Estimates, from a fitted model

Columns: ML-estimated melting point [K]; ML-estimated formation enthalpy [eV/atom]; ML-estimated hardness [GPa]
Cd2CeTe2Se2, 1272 -1.07 1.8
SrFePd2S6, 1136 -0.79 2.9
In2BaSiSe6, 1242 -1.03 3.1
Fe5Sb4 (iron antimonide), 1233 -0.05 4.6
Cs2LaCl5 (cesium lanthanum chloride) (Pnma, orthorhombic), 1002 -2.56 0.62
LaP2Ir2, 2034 -1.08 8
PPd (Pm-3m, cubic), 1135 -0.47 5.5
Ba0.54Sr0.46F2 (barium strontium fluoride), 1543 -4.20 1.3
Eu2Rh3Se2 (europium rhodium selenide), 1570 -1.11 3.2
Rb2CeTe4Ag3, 1157 -0.93 1.2
Sr3VPt3F23, 749 -2.59 2.4
K-Nb compound KNb2, 1245 0.30 1.5
SbBr5, 317 -0.47 0.55
La-Ag compound LaAg2, 1154 -0.27 1.7
Nb-Mn compound NbMn, 2085 -0.14 7.2
BrTl3 (Pm-3m, cubic), 617 -0.44 0.24